Surrogate-model predictions for real and hypothetical materials (not first-principles results).

According to ML-r2SCAN+rVV10, a-Zn0.49Hf0.22In0.19W0.1Ox (remark: a learned potential made the glass) has a formation energy of -2.26 eV/atom.
At the ML-r2SCAN+rVV10 level, AgCN in P6mm, #183 shows a shear modulus of 7.7 GPa.
At the ML-r2SCAN+rVV10 with HSE06 band edges level, a MoO3(100) (Pnma)/HgCdTe2(100) (P-4m2) [zincblende (110)] stack, fit 3 shows a valence offset (film less substrate) of -3.04 eV.
According to ML-r²SCAN, ZrO2(112) in Imma, #74 has a surface energy of 0.91 J/m2.
At the ML-r2SCAN+rVV10 level, PtS2 monolayer/PtTe shows a unrelaxed work of separation of 0.34 J/m².
According to ML-DD-RSH-CAM, Ca on Mo's site in CaMoO4 in I41/a (remark: further charges may be stable) has a transition level above valence band (0/-1) of 3.15 eV.
According to ML-r²SCAN, In3SbS4 in P21/m, #11 has a hole mass of 0.77 m_e.
According to ML-r2SCAN+rVV10, double-layer P (group no. 64) (remark: this method failed a lab check) has a work of separation of 0.374 J/m².
According to ML-r2SCAN with HSE06 band edges, P vacancy in GaP3N6 in Pna21 (remark: further charges may be stable) has a transition level above valence band (+1/0) of 1.74 eV.
At the ML-GGA-PBEsol level, FeNi3B2(001) in Fmm2, #42 shows a work function of 5.31 eV.
According to ML-r²SCAN, amorphous Ta85Cu12Ti3 (remark: a learned potential made the glass) has a density of 15.29 g/cm³.
According to ML-r²SCAN, Hf2GaSi(011) in Amm2, #38 has a work function of 4.27 eV.
At the ML-r2SCAN+rVV10 level, Pd4Cu5(110) in P21/m, #11 shows a work function of 4.88 eV.
According to ML-r2SCAN with HSE06 band edges, β-Ga2O3(100) covered by Co2Si (remark: this method failed a lab check) has an electron barrier of 0.32 eV.
At the ML-r2SCAN+rVV10 level, Sn5B11C5P11 in Pmm2 shows a bulk modulus of 136 GPa.
At the ML-r²SCAN level, CaZnSn(20-23) in P63mc, #186 shows a surface energy of 0.95 J/m2.
At the ML-r²SCAN level, the (100) surface of Y2Ni2Al in Immm shows a work function of 2.80 eV.
At the ML-r²SCAN level, a-Si0.76N0.16Mo0.08 (remark: a learned potential made the glass) shows a density of 3.82 g/cm³.
According to ML-r²SCAN, a neutral missing Pt atom in ThPtAl3 in I4mm, #107 (Pt-rich regime) has a defect formation energy of 4.01 eV.
According to ML-r2SCAN+rVV10 with HSE06 band edges, interstitial Cl in SO2Cl2 in Pmc21, #26 (remark: further charges may be stable) has a transition level above valence band (0/-1) of 2.71 eV.
At the ML-r²SCAN level, Sm5Mn4Si6Sn4Ru6 in Pmm2 shows a plasma frequency of 1.87 eV.
According to ML-r2SCAN+U, Na3Si2O8 in P21/c, #14 has a bulk modulus of 47.0 GPa.
According to ML-r2SCAN, quasi-harmonic to first order, Y16MgZn7Au8 in P-1, #2 has a mean linear thermal expansion at 300 K by r2SCAN of 12.9 10⁻⁶/K.
At the ML-r²SCAN level, the (001) surface of LaNS in Pnma shows an ionization energy of 5.00 eV.
According to ML-r2SCAN+rVV10, CsYCaTe3 in P21/m, #11 has a mean electron mass of 0.50 m_e.
According to ML-HSE, ZrBe4SiW2N8 in R3m has an estimated band gap of 1.79 eV.
At the ML-r2SCAN+rVV10 with HSE06 band edges level, a CuPd(110) coating on BiOCl(001) shows an electron barrier of 0.02 eV.
At the ML-HSE level, a-Si0.61Ta0.34Ti0.05Ox (remark: a learned potential made the glass) shows an estimated gap with tail states of 5.09 eV.
According to ML-r2SCAN+rVV10, Ti11MnO4(10-13) in P63/mmc, #194 has a work function of 3.74 eV.
According to an ML model of a dielectric-dependent hybrid+SOC, the Ba0.5Sr0.5Zr0.75Hf0.25O3/Ba0.5Ca0.5Zr0.75Ge0.25O3 heterojunction on Ba0.5Sr0.5Zr0.75Hf0.25O3(001) (remark: this method failed a lab check) has a hole barrier from the first layer into the second of -0.07 eV.
According to ML-r²SCAN, Ca18PoAu6S26 in Pnna, #52 has an electronic permittivity of 6.28.
According to ML-r2SCAN+rVV10 with HSE06 band edges, Au on Cd's site in Cd5Al4S11 in C2 (in the growth that favours it most) (remark: further charges may be stable) has a formation energy with Fermi level in mid gap of 0.76 eV.